Machine-learning estimates, not calculations

Pnma CaSnO3(001) on Fm-3m LiBr(110) by ML-predicted r²SCAN+rVV10 -> work of separation 1.1 J/m²
fcc Pt(100)/trigonal Ta2C(0001) by ML-predicted r²SCAN+rVV10 -> work of separation 7 J/m²
fcc Cu(100)/orthorhombic LiC(101) by ML-predicted r²SCAN+rVV10 (remark: this method failed a lab check: work of separation) -> work of separation 1.1 J/m²
tetragonal Ga2Te5(100)/rhombohedral NaLuS2(0001) by ML-predicted r²SCAN+rVV10 -> work of separation 0.4 J/m²
Pnma Sb2Se3(101) on Cmc21 Sr2Nb2O7(010) by ML-predicted r²SCAN+rVV10 -> work of separation 0.2 J/m²
Al(001) coating on Nb2O5(110) (B-type pentoxide type) by ML-predicted r²SCAN+rVV10 (remark: this method failed a lab check: a work of adhesion's change between two substrates) -> work of separation 1.3 J/m²
Fm-3m Pt(111) on P-3m1 Sm2O2Se(01-11) by ML-predicted r²SCAN+rVV10 (remark: this method failed a lab check: work of separation) -> work of separation 1.5 J/m²
cubic RuAl(100)/cubic CaSe(100) by ML-predicted r²SCAN+rVV10 (remark: this method failed a lab check: work of separation) -> work of separation 2 J/m²
trigonal Sc2C(01-11)/rhombohedral NaLuS2(10-14) by ML-predicted r²SCAN+rVV10 (remark: this method failed a lab check: work of separation) -> work of separation 0.9 J/m²
B20 PdGa(110)/spinel ZnAl2S4(110) by ML-predicted r²SCAN+rVV10 (remark: this method failed a lab check: work of separation) -> work of separation 1.1 J/m²
P-62m CaAgAs(10-10) on R-3m CuGaO2(01-12) by ML-predicted r²SCAN+rVV10 -> work of separation 1 J/m²
Y(0001) coating on LaOBr(001) (matlockite type) by ML-predicted r²SCAN+rVV10 (remark: this method failed a lab check: a work of adhesion's change between two substrates) -> work of separation 0.7 J/m²